Rough figures, taken from calculations and perturbed at random

We ran approximate hybrid DFT (HSE06) on a Cu interstitial defect next to C incorporated on the Si sublattice in alpha-quartz silica in P3₂21 (remark: C_Si–Cu_i can rearrange into a lower defect) and found that its transition level above valence band (+2/+1) is 1.87 eV.
When C on O's site next to Si on In's site in bixbyite In2O3 in Ia-3 is calculated with approximate hybrid DFT (HSE06) (remark: C_O–Si_In(+3) has rearranged away from the named sites; at or just beyond a band edge in HSE06), the transition level above valence band (+3/0) is 2.86 eV.
We ran approximate hybrid DFT (HSE06) on Zr incorporated on the Hf sublattice next to Ta incorporated on the Hf sublattice in HfO₂ (hafnium oxide) in Pca2₁ (remark: some electrons of Ta_Hf–Zr_Hf(-4) may be the host's own) and found that its transition level above valence band (-3/-4) is 5.49 eV.
We ran approximate hybrid DFT (HSE06) on a Ga vacancy next to Al incorporated on the Ga sublattice in monoclinic gallium oxide (remark: Al_Ga–v_Ga(+1) can rearrange into a lower defect; Al_Ga–v_Ga can rearrange into a lower defect) and found that its transition level above valence band (+1/0) is 0.82 eV.